Machine-learned estimates follow: all values approximate what the named method would give, and none is a calculation or measurement. Some random noise has been added.

Result for the 1NN complex of the Zr_Mg substitutional defect with Ba substituting for Mg in rock-salt MgO, ML-predicted HSE06 level, binding energy (separated minus paired, all defects neutral): 1.1 eV.
Checked the ML-predicted HSE06 pairing energy (isolated neutral defects minus neutral pair, positive if bound) for a defect pair in monolayer MoTe2 with substitutional P on the Mo site next to the Zr_Te substitutional defect and got about 3.4 eV.
Checked the ML-predicted HSE06 defect-pair binding energy for the nearest-neighbour configuration of As substituting for N and the Mn_i defect in wurtzite GaN (remark: all defects neutral) and got about 1.3 eV.
The entry for an empty Ca lattice site adjacent to the In_Ca substitutional defect in CaF2 (Fm-3m) records the ML-predicted HSE06 binding energy (neutral pair relative to its separate neutral parts, positive if bound) as 6.31 eV.
Estimated defect-pair binding energy for a complex of substitutional Se on the O site and a vacant O site at nearest-neighbour separation in bixbyite Sc2O3 (remark: all defects neutral) (ML-predicted HSE06): 1.65 eV.
Within the ML-predicted HSE06 approximation, the binding energy (separated minus paired, all defects neutral) for a defect pair in InP with S occupying one P site next to the Sb-on-In substitution takes the value 0.8 eV.
With exchange and correlation described by ML-predicted HSE06, the pair dissociation energy (energy needed to split the neutral pair into isolated neutral defects) for the Si-on-As substitution and one Ag atom in place of a host Al atom on neighbouring sites in AlAs is about 0.37 eV.
For a system consisting of the nearest-neighbour pair of an interstitial N atom and a single Nb atom replacing Al in Al2O3 (R-3c), the ML-predicted HSE06 pair binding energy (neutral charge states, negative if unbound) is about 5.9 eV.
Modelling a pair of adjacent defects in GaN comprising a single C interstitial and one Br atom in place of a host N atom with ML-predicted HSE06, one finds that the binding energy (separated minus paired, all defects neutral) is about 1.05 eV.
Here the pair binding energy (neutral charge states, negative if unbound) for interstitial Ta and a single Sn vacancy side by side in SnO is given by ML-predicted HSE06 as 2.9 eV.
ML-predicted HSE06 | an extra Au atom on the monolayer as a nearest neighbour of a vacant Mo site in monolayer MoS2 (remark: all defects neutral) | defect-pair binding energy | 2.7 eV
Within the ML-predicted HSE06 approximation, the pair stabilization energy (energy saved by combining two neutral defects into a neutral complex) for a single Ru adatom adjacent to substitutional Sc on the Te site in monolayer MoTe2 takes the value 1.68 eV.
For a system consisting of a vacant Hf site next to the Mn interstitial in polar orthorhombic HfO2, the ML-predicted HSE06 complex binding energy (sum of the two neutral formation energies minus that of the neutral pair) is 9.6 eV.
At the ML-predicted HSE06 level, the pair binding energy for a defect pair in BN (F-43m) with the S_N substitutional defect next to Ti at an interstitial site (remark: all defects neutral) is about -0.2 eV.
Note on Pt at a site normally held by Ce with a vacant Ce site as its nearest neighbour in CeO2 (Fm-3m) (remark: all defects neutral): binding energy with ML-predicted HSE06 is -0.2 eV.
The ML-predicted HSE06 pair binding energy (energy of the isolated neutral defects minus that of the neutral pair) for the nearest-neighbour configuration of substitutional Pd on the Mo site and one Re atom in place of a host Mo atom in monolayer MoS2 is 1.2 eV.
The value we adopt for the ML-predicted HSE06 neutral-pair binding energy of In at a site normally held by Ti next to a vacancy left by a missing Ti atom in anatase TiO2 is -1.2 eV.
